Machine-learning estimates, not calculations

According to ML-estimated r²SCAN+rVV10, NbC (100) deposited on PaAs (100) has a work of separation of 1.72 J/m².